Calculated results with some random noise added

1. bixbyite In2O3, Sn_In-V_In pair: approximate HSE06 (remark: the host may rearrange around Sn_In–v_In(+1)) +1/-2 thermodynamic level below the CBM 1.13 eV
2. cubic Y2O3 (space group Ia-3), Hf on Y's site next to Hf on Y's site: approximate HSE06 (remark: at or just beyond a band edge in HSE06) energy of the -1/-2 transition below the conduction band bottom -0.12 eV
3. α-quartz SiO2, F atom at an interstitial site beside a B_Si substitution: approximate HSE06 (remark: B_Si–F_i(-2) is lower with its parts further apart; B_Si–F_i can rearrange into a lower defect) -1/-2 transition level relative to the CBM (downward) 3.6 eV
4. β-Si3N4, first-neighbour pair formed by C at a site normally held by N and Si on the N sublattice: approximate HSE06 0/-2 level below the conduction band minimum 1.27 eV
5. rutile SnO2, Nb_Sn-Zn_Sn complex: approximate HSE06 +1/0 transition level relative to the CBM (downward) 2.56 eV
6. m-HfO2, nearest-neighbour pair of one H atom in an interstitial position and the V_Hf defect: approximate HSE06 (remark: the host may rearrange around v_Hf–H_i(-5); v_Hf–H_i(-5) may not be converged) energy of the -3/-5 transition below the conduction band bottom 0.13 eV
7. corundum (Al2O3), oxygen interstitial beside an oxygen atom at an interstitial site: approximate HSE06 (remark: O_i–O_i(-4) may not be converged) transition level below conduction band (-2/-4) 3.67 eV
8. crystalline InGaZnO4, with Ga and Zn ordered in rows, nearest-neighbor pair of a Ga vacancy and substitutional W on the In sublattice: approximate HSE06 (remark: W_In–v_Ga(0) can rearrange into a lower defect; W_In–v_Ga can rearrange into a lower defect) depth of the 0/-1 level below the CBM 0.29 eV
9. 4H-silicon carbide, substitutional vanadium impurity at the silicon site paired with an interstitial fluorine atom: approximate HSE06 (+2/+1) charge transition level below the CBM 2.53 eV
10. β-Ga2O3, complex of Ca on the Ga site and Zn substituting for Ga: approximate HSE06 depth of the -1/-2 level below the CBM 2.32 eV
11. diamond cubic Si (space group Fd-3m), Pt_Si-F_i complex: approximate HSE06 (remark: at or just beyond a band edge in HSE06) distance of the -1/-2 level below the conduction band -0.5 eV